Output of a DFT surrogate (not simulated directly)

ML-r2SCAN+rVV10 predicts that a (010)-oriented surface of monoclinic Ta₃O₆As (Cc) has an ionization potential of 5.76 eV. ML-r2SCAN predicts that the (110) surface of CsBaSnNbO6 (F-43m) has an ionization potential of 5.92 eV. ML-r2SCAN gives a (0001)-oriented surface of trigonal CsAmS₂O₈ (P-3) an ionization potential of 3.83 eV. ML-r2SCAN predicts that a (11-2)-oriented surface of monoclinic HfCdY₂Te₆ (P2₁/c) has an ionization potential of 5.37 eV. ML-r2SCAN predicts that a (110)-oriented surface of tetragonal BeSrS₂ (I-42d) has an ionization potential of 5.16 eV. ML-r2SCAN predicts that a (31-1)-oriented surface of monoclinic BiRb₂F₆ (P2₁/c) has an ionization potential of 6.57 eV. ML-r2SCAN gives the (120) surface of Sr2Ga2O5 (P21/c) an ionization potential of 5.06 eV. ML-r2SCAN+rVV10 gives a (0001)-oriented surface of hexagonal yttrium fluoroselenide (P6₃/mmc) an ionization potential of 5.69 eV. ML-r2SCAN gives a (001)-oriented surface of monoclinic iron(II) molybdate (P2/c) an ionization potential of 5.19 eV. ML-r2SCAN+U gives a (02-3)-oriented surface of triclinic RhCr₇Sm₈O₂₄ (P-1) (remark: 4f levels left out) an ionization potential of 5.06 eV. ML-r2SCAN gives a (01-12)-oriented surface of rhombohedral Sc₄Ba₃O₉ (R-3m) an ionization potential of 4.40 eV. ML-r2SCAN gives a (101)-oriented surface of orthorhombic SrAlO₄B (Pnma) an ionization potential of 5.60 eV. ML-r2SCAN predicts that a (001)-oriented surface of tetragonal AlNaAs₄ (P4/nbm) has an ionization potential of 3.41 eV. ML-r2SCAN predicts that the (001) surface of YScZrO5 (P4mm) has an ionization potential of 6.48 eV. ML-r2SCAN+rVV10 predicts that a (100)-oriented surface of tetragonal potassium μ-oxo-bis(pentachlororuthenate(IV)) (I4/mmm) has an ionization potential of 5.72 eV. ML-r2SCAN+rVV10 predicts that a (10-11)-oriented surface of rhombohedral BeMgO₂ (R-3m) has an ionization potential of 5.61 eV. ML-r2SCAN predicts that the (102) surface of MgZn3Se4 (I-42m) has an ionization potential of 6.12 eV. ML-r2SCAN gives a (20-1)-oriented surface of monoclinic LiSi₂LaO₆ (C2) an ionization potential of 6.49 eV. ML-r2SCAN predicts that a (112)-oriented surface of monoclinic AgZnSe₂O₈ (C2/m) has an ionization potential of 7.92 eV. ML-r2SCAN gives the (010) surface of AgBaGaTe3 (Cc) an ionization potential of 4.94 eV. ML-r2SCAN+rVV10 gives the (010) surface of Mg6As2H11C8N7 (C2) an ionization potential of 4.84 eV. ML-r2SCAN gives the (100) surface of Mg2AlSbN4 (Pmn21) an ionization potential of 4.96 eV. ML-r2SCAN+rVV10 predicts that a (21-31)-oriented surface of hexagonal SrBaSb₂ (P-62m) has an ionization potential of 3.29 eV. ML-r2SCAN predicts that a (10-10)-oriented surface of hexagonal Be₂Si₅O₁₂ (P-6) has an ionization potential of 7.22 eV.